At the ML model of the study of a defect (r²SCAN, against HSE06's band edges) level, a Cu interstitial in scandium iridium oxide Sc₃IrO₆ (R3̄, no. 148) (remark: further charges may be stable) shows an E_form (mid-gap Fermi level, growth conditions favoring the defect) of 3.7 eV. At the ML-r²SCAN with HSE06 band edges level, a Ca-on-Ge antisite defect in CaGeO₃ (R3c, no. 161) (at the chemical potential limit most favorable to the defect) (remark: further charges may be stable) shows a formation energy ΔE_f with the Fermi level at the center of the bandgap of 3.7 eV.